# Neural-network predictions for known or invented materials (not simulated directly)

ML-DFT (r2SCAN) run on amorphous Ni34W28Si20Te18 oxide (remark: a learned potential made the glass) finished: static dielectric constant ε0 = 9.7
ML-DFT (r2SCAN) run on amorphous 63.7GeO2-24.6SiO2-11.7Nb2O5 (mol%) (remark: a learned potential made the glass) finished: static dielectric constant ε0 = 6.74
ML-DFT (r2SCAN) run on a-Si0.9Al0.05Ca0.05O1.547N0.252 (remark: a learned potential made the glass) finished: static dielectric constant ε0 = 4.98
ML-DFT (r2SCAN) run on a-As25Ga20Ge55 (remark: a learned potential made the glass) finished: static dielectric constant ε0 = 20.8
ML-DFT (r2SCAN) run on amorphous La48Si43Ba9 oxynitride with 20% N (remark: a learned potential made the glass) finished: static dielectric constant ε0 = 16.8
ML-DFT (r2SCAN) run on amorphous Si73Ti27 oxide (remark: a learned potential made the glass) finished: static dielectric constant ε0 = 5.77
ML-DFT (r2SCAN) run on a-Si0.64B0.3Y0.06O0.781N0.693 (remark: a learned potential made the glass) finished: static dielectric constant ε0 = 6.23
ML-DFT (r2SCAN) run on amorphous Ba43Zr23La21Hf13 oxide (remark: a learned potential made the glass) finished: static dielectric constant ε0 = 18.6
ML-DFT (r2SCAN) run on amorphous In60Ge16Nb13Si11 oxide (remark: a learned potential made the glass) finished: static dielectric constant ε0 = 14.2
ML-DFT (r2SCAN) run on amorphous 61In2O3-17Ga2O3-17La2O3-5P2O5 (mol%) (remark: a learned potential made the glass) finished: static dielectric constant ε0 = 16.4
ML-DFT (r2SCAN) run on amorphous 48HfO2-32SiO2-20ZrO2 (mol%) (remark: a learned potential made the glass) finished: static dielectric constant ε0 = 13.3
ML-DFT (r2SCAN) run on amorphous 51SiO2-49BaO (mol%) (remark: a learned potential made the glass) finished: static dielectric constant ε0 = 10.6